Values estimated by a neural network (not first-principles results)

We ran ML-r²SCAN+SOC on C$_{4}$H$_{14}$N$_{12}$O$_{2}$ (space group P2$_{1}$/c) and found that its coefficient α of the SOC-induced valence-band spin splitting is 0.0000 eV Å.